Estimates, from a fitted model

Students should remember that Cs6H4S5 has an ML-estimated energy of formation of -1.04 eV atom⁻¹.